Estimates for ideal, clean interfaces

When fluorite-type thorium dioxide (111) covered by titanium aluminide (101) is calculated with estimated r²SCAN+rVV10 (remark: this method failed a lab check: a work of adhesion's change between two substrates), the work of separation is 1.25 J/m².